Ho₀.₅Gd₀.₅Ni₂B₂C (room temperature) — ML-estimated elastic constant C44: 59 GPa
The standard ML-estimated elastic constant C44 of YCo₂B₂C is 49.4 GPa.
Figure 3. Structure of Mn2.6Sn1.4 (P63/mmc), whose ML-estimated elastic constant c44 is 51 GPa.